Machine-learning estimates, not calculations

Fd-3m LiZn(110) on Im-3m Na(111)
functional: surrogate r2SCAN+rVV10
ideal work of separation (W_sep): 0.9 J/m2

film of cubic Pt(111) on hexagonal TaS2(0001)
functional: surrogate r2SCAN+rVV10
ideal work of separation (W_sep): 1.5 J/m2

film of monoclinic GdTaO4(010) on rhombohedral RbTmS2(0001)
functional: surrogate r2SCAN+rVV10
ideal work of separation (W_sep): 0.3 J/m2

P63/mcm Zr5Ge3(0001) on Fm-3m Ir2P(111)
functional: surrogate r2SCAN+rVV10
ideal work of separation (W_sep): 4 J/m2

film of cubic LaRu2(110) on cubic CdSe(110)
functional: surrogate r2SCAN+rVV10
remark: this method failed a lab check: work of separation
ideal work of separation (W_sep): 1.7 J/m2

P-6m2 LiPd(0001) on Fm-3m Pt(100)
functional: surrogate r2SCAN+rVV10
ideal work of separation (W_sep): 4.2 J/m2

film of orthorhombic Ag2BaSnS4(001) on cubic MgTe2(110)
functional: surrogate r2SCAN+rVV10
ideal work of separation (W_sep): 0.5 J/m2

film of orthorhombic Ru5Si3(110) on monoclinic ZrTe3(10-1)
functional: surrogate r2SCAN+rVV10
ideal work of separation (W_sep): 2.4 J/m2

film of cubic ZrN(100) on tetragonal CdZnTe2(100) [zincblende (110)]
functional: surrogate r2SCAN+rVV10
remark: this method failed a lab check: work of separation
ideal work of separation (W_sep): 0.8 J/m2

Cmcm HfTe5(010) on Pm-3m SmRh(100)
functional: surrogate r2SCAN+rVV10
ideal work of separation (W_sep): 2.1 J/m2

film of tetragonal AgGaSe2(103) on cubic TiCoSb(110)
functional: surrogate r2SCAN+rVV10
ideal work of separation (W_sep): 1.7 J/m2

film of hexagonal ThIr5(10-10) on hexagonal SrPd5(10-10)
functional: surrogate r2SCAN+rVV10
ideal work of separation (W_sep): 4.5 J/m2

film of cubic SnTe(100) on cubic BP(110)
functional: surrogate r2SCAN+rVV10
ideal work of separation (W_sep): 0.8 J/m2

Cmcm CaTi2O4(021) on P63/mmc Tl(0001)
functional: surrogate r2SCAN+rVV10
ideal work of separation (W_sep): 1.7 J/m2

Ti(0001) coating on wolframite-structured InTaO4(−111)
functional: surrogate r2SCAN+rVV10
remark: this method failed a lab check: a work of adhesion's change between two substrates
separation work: 3.6 J/m2

film of cubic Al(100) on monoclinic HfSe3(101)
functional: surrogate r2SCAN+rVV10
remark: this method failed a lab check: work of separation
ideal work of separation (W_sep): 1 J/m2